## SrTlF3 (Pm-3m, No. 221)
ML-r²SCAN+U results
n-type DOS effective mass: 1.15 m_e

## ordered SnTe0.5Se1.5 (Pc, No. 7)
ML-r²SCAN+rVV10 results
n-type DOS effective mass: 0.61 m_e

## ZrH2Po (R3m)
ML-DFT-r2SCAN results
n-type DOS effective mass: 1.52 m_e

## Cs2RbHfOF5 (I4mm)
ML-DFT-r2SCAN results
n-type DOS effective mass: 0.48 m_e

## AgLiThTe3 (Cmcm, No. 63)
ML-r²SCAN+rVV10 results
n-type DOS effective mass: 1.23 m_e

## Sc5B3O16 (Cm)
ML-r²SCAN+U results
n-type DOS effective mass: 8.1 m_e

## Ca3TiBiS2Br5 (Pm, No. 6)
ML-r²SCAN+rVV10 results
n-type DOS effective mass: 2.67 m_e

## Tl2PaO4Cl2 (C2/m)
ML-r²SCAN+rVV10 results
n-type DOS effective mass: 5.7 m_e

## Na2NbF6 (P4_2/mnm, No. 136)
ML-DFT-r2SCAN results
n-type DOS effective mass: 24.1 m_e

## Cs9ScFe2O9 (P6_3/m, No. 176)
ML-r²SCAN+U results
n-type DOS effective mass: 0.66 m_e

## C8H18F6O6Al2S2 (R-3m, No. 166)
ML-r²SCAN+rVV10 results
n-type DOS effective mass: 3.4 m_e

## AlSnAsO4 (Pmc2_1, No. 26)
ML-r²SCAN+rVV10 results
n-type DOS effective mass: 1.06 m_e

## B12H10Co3I3N6 (P2_1/c, No. 14)
ML-r²SCAN+rVV10 results
n-type DOS effective mass: 9.3 m_e

## KLuS2 (potassium lutetium sulfide) (R-3m, No. 166)
ML-r²SCAN+rVV10 results
n-type DOS effective mass: 1.36 m_e

## NaAgFe2S4 (I-4, No. 82)
ML-HSE06 + SOC results
n-type DOS effective mass: 3.0 m_e

## Sr4P2ICl (P2/m, No. 10)
ML-r²SCAN+rVV10 results
n-type DOS effective mass: 0.92 m_e

## TlI2 (I4/mmm)
ML-r²SCAN+rVV10 results
n-type DOS effective mass: 1.37 m_e

## Li8As2Te (Immm, No. 71)
ML-DFT-r2SCAN results
n-type DOS effective mass: 0.65 m_e

## K2LiGaSb2 (Ibam, No. 72)
ML-r²SCAN+rVV10 results
n-type DOS effective mass: 1.01 m_e

## Cs4AgI3 (Cmmm, No. 65)
ML-r²SCAN+rVV10 results
n-type DOS effective mass: 1.26 m_e

## Ca3C3Br2 (Cmcm, No. 63)
ML-DFT-r2SCAN results
n-type DOS effective mass: 1.05 m_e

## Cs21Ca2Cd8N7O38 (P-1, No. 2)
ML-DFT-r2SCAN results
n-type DOS effective mass: 0.70 m_e

## CsSc5S8 (P1, No. 1)
ML-DFT-r2SCAN results
n-type DOS effective mass: 1.69 m_e

## Mg2Al3CrS8 (R-3m, No. 166)
ML-DFT-r2SCAN results
n-type DOS effective mass: 2.40 m_e